Cd2TeO3F2 [I4/mmm, no. 139] was studied in ML-r2SCAN+U and HSE06, where its α_e equals 12.9 Å³ per formula unit.